Surrogate-model predictions

formula	symmetry	system	method	result
α-quartz SiO2	-	zirconium–rhenium defect pair (Zr_Si–Re_Si)	surrogate HSE06	binding energy (energy released on pairing) for neutral pair from neutral constituents 0.36 eV
HfO2	Pca21	Ti on Hf's site next to interstitial H	ML-predicted HSE06	binding energy (energy released on pairing) for (Ti_Hf-H_i)′′ formed from Ti_Hf′ + H_i′ 0.03 eV
beta-Ga2O3	C2/m	Cd on Ga's site next to Mg on Ga's site	surrogate HSE06	binding energy (energy released on pairing) for neutral pair from neutral constituents 0.41 eV